Task: estimate the ML-HSE06 result for Bi2 Cd1 O6 (P321, no. 150).
Answer: estimated VBM–CBM gap 0.88 eV

Task: estimate the ML-HSE06 result for Rb2 Se2 Te1 (Cmc21, no. 36).
Answer: estimated VBM–CBM gap 1.47 eV